Surrogate-model predictions for materials that may not exist (not first-principles results):

1. Bi impurity in Ni at T = 400 K: ML-DFT (r2SCAN) free energy of solute segregation to grain boundaries -1.16 eV
2. V in Mo at 650 K: ML-DFT (r2SCAN) free energy of solute segregation to grain boundaries -0.02 eV
3. P in Ti at 550 K: ML-DFT (r2SCAN) free energy of solute segregation to grain boundaries -0.68 eV
4. Cl in Al at 650 K: ML-DFT (r2SCAN) free energy of solute segregation to grain boundaries -1.41 eV
5. B in Rh at 850 K: ML-DFT (r2SCAN) free energy of solute segregation to grain boundaries -1.13 eV
6. Br in Cu at 850 K: ML-DFT (r2SCAN) free energy of solute segregation to grain boundaries -1.10 eV
7. Pt in hcp Co at 850 K: ML-DFT (r2SCAN) free energy of solute segregation to grain boundaries -0.24 eV
8. Sb impurity in Pd at T = 550 K: ML-DFT (r2SCAN) free energy of solute segregation to grain boundaries -0.37 eV
9. Mg impurity in Ni at T = 450 K: ML-DFT (r2SCAN) free energy of solute segregation to grain boundaries -0.59 eV
10. Br impurity in Cu at T = 550 K: ML-DFT (r2SCAN) free energy of solute segregation to grain boundaries -1.14 eV
11. Fe in Ir at 600 K: ML-DFT (r2SCAN) free energy of solute segregation to grain boundaries -0.16 eV
12. Os impurity in Mo at T = 500 K: ML-DFT (r2SCAN) free energy of solute segregation to grain boundaries -0.93 eV
13. Be impurity in Ta at T = 850 K: ML-DFT (r2SCAN) free energy of solute segregation to grain boundaries -1.79 eV
14. Ga impurity in Au at T = 550 K: ML-DFT (r2SCAN) free energy of solute segregation to grain boundaries -0.29 eV
15. S impurity in Ru at T = 400 K: ML-DFT (r2SCAN) free energy of solute segregation to grain boundaries -1.71 eV
16. I impurity in Ta at T = 400 K: ML-DFT (r2SCAN) free energy of solute segregation to grain boundaries -1.27 eV
17. As impurity in Cu at T = 850 K: ML-DFT (r2SCAN) free energy of solute segregation to grain boundaries -0.58 eV
18. Sc in Ni at 550 K: ML-DFT (r2SCAN) free energy of solute segregation to grain boundaries -0.95 eV
19. S impurity in Cu at T = 650 K: ML-DFT (r2SCAN) free energy of solute segregation to grain boundaries -0.97 eV
20. Y impurity in Au at T = 600 K: ML-DFT (r2SCAN) free energy of solute segregation to grain boundaries -0.43 eV
21. Te impurity in Ir at T = 400 K: ML-DFT (r2SCAN) free energy of solute segregation to grain boundaries -1.37 eV
22. Mn impurity in Cu at T = 700 K: ML-DFT (r2SCAN) free energy of solute segregation to grain boundaries -0.23 eV
23. Cu in Ti at 550 K: ML-DFT (r2SCAN) free energy of solute segregation to grain boundaries -0.40 eV
24. Zr impurity in Pt at T = 650 K: ML-DFT (r2SCAN) free energy of solute segregation to grain boundaries -0.17 eV